SrPdAl4 [Pmma], neutral Al vacancy defect (Vac(Al)), μ_Al at the Al-rich limit
functional: ML-DFT-r2SCAN
energy of formation: 1.18 eV

Pt2InSe3 [P-3m1], (0001) surface
functional: ML-r2SCAN+rVV10
γ_surf: 0.39 J/m²

HoOBr [R-3m]
functional: ML-DFT-HSE06
remark: 4f levels left out
estimated band-gap energy: 4.99 eV

Y6RhTe2 [Pnma]
functional: ML-DFT-r2SCAN
remark: without LO-TO splitting
highest phonon wavenumber at q = 0 (without LO–TO splitting): 196 cm⁻¹

1L-SnSe2 in contact with PtTe
functional: ML-r2SCAN+rVV10
W_ad (unrelaxed): 0.31 J/m²

TlInTe2(211) covered by tetragonal PbTiO3(100)
functional: ML-r2SCAN+rVV10
remark: this method failed a lab check
interfacial work of separation: 0.60 J/m²

junction between In0.4375Al0.5625As0.4375P0.5625 and In0.1875Al0.8125As0.875P0.125, (001) orientation, at the in-plane lattice constant of AlSb
functional: ML-HSE06+SOC
remark: this method failed a lab check
valence band offset ΔE_v (positive if lower in the second layer): -0.05 eV

K5Rb6Tl5Zn2F30 [P2_1/c]
functional: ML-DFT-r2SCAN
high-frequency dielectric constant ε_∞ (r2SCAN): 2.26

CsLa4Si3Sn [I4/mmm]
functional: ML-DFT-r2SCAN
bulk modulus: 39.0 GPa

In0.8125Ga0.1875As0.375P0.625/AlAs on AlAs(001)
functional: ML-HSE06+SOC
remark: this method failed a lab check
conduction band offset ΔE_c (positive if lower in the first layer): 0.43 eV

PtGa2In4 [F-43m], (210) surface
functional: ML-r2SCAN+rVV10
γ_surf: 0.76 J/m²

junction between β-(Al0.75In0.25)2O3 and β-(In0.125Ga0.875)2O3, (010) orientation, at the in-plane lattice constant of β-Al0.25Ga1.75O3
functional: an ML model of a dielectric-dependent hybrid+SOC
remark: this method failed a lab check
valence band offset ΔE_v (positive if lower in the second layer): -0.19 eV

CaMg2As2 [P-3m1], O on As's site
functional: ML-DFT-HSE06
remark: further charges may be stable
donor level (1+/0) above E_v: 1.55 eV

Ba2AgAuSi2 [P-6m2]
functional: ML-DFT-r2SCAN
bulk modulus: 55 GPa

C9H8N4 [P4_2/n]
functional: ML-DFT-HSE06
estimated band-gap energy: 6.07 eV

AgBrF4 [Immm]
functional: ML-GW (G0W0 from r2SCAN)
estimated band-gap energy: 3.80 eV

Sb(0001) deposited on ZrSiO4(100) (zircon type)
functional: ML-r2SCAN+rVV10 with HSE06 band edges
n-type barrier height: 2.04 eV

BaGa3SiAg5Te7Se3 [P-1]
functional: ML-r2SCAN+rVV10
hole effective mass: 0.70 m_e

Hf4Pd3Se [Im-3m]
functional: ML-DFT-r2SCAN
bulk modulus: 139 GPa

Pd3Bi2Se2 [I2_13]
functional: ML-DFT-r2SCAN
ρ(300 K): 43.9 μΩ-cm

AlTi4N3(0001) deposited on CaI2(0001)
functional: ML-r2SCAN+rVV10 with HSE06 band edges
remark: this method failed a lab check
n-type barrier height: 0.88 eV

amorphous Ge82Si18 oxide
functional: ML-DFT-r2SCAN
remark: a learned potential made the glass
dielectric constant κ (static): 5.22

amorphous As20Te64Se16
functional: ML-r2SCAN+D3
remark: a learned potential made the glass
formation energy E_f: 0.10 eV/atom

C14H14Ag6O [Cc]
functional: ML-r2SCAN+rVV10
hole effective mass: 2.29 m_e